Surrogate-model predictions

* cubic CaF2, (V_F + S_F) complex: ML-hybrid DFT (HSE06) binding energy Eb (neutral defects, > 0 is attractive) 4.63 eV
* alpha-quartz SiO2, (Cu_i + P_Si) complex: ML-predicted hybrid DFT (HSE06) binding energy Eb ((P_Si-Cu_i)²⁺ from P_Si⁺ + Cu_i⁺, > 0 is attractive) -1.29 eV
* molybdenite (MoS2) in P6_3/mmc, (Zn_Mo + Ta_Mo) complex: surrogate hybrid DFT (HSE06) binding energy Eb (Fermi energy at mid-gap, > 0 is attractive) -0.4 eV
* tetragonal SnO, (Cu_i + Cl_i) complex: ML-hybrid DFT (HSE06) binding energy Eb ((Cl_i-Cu_i)²⁺ from Cl_i⁺ + Cu_i⁺, > 0 is attractive) 0.09 eV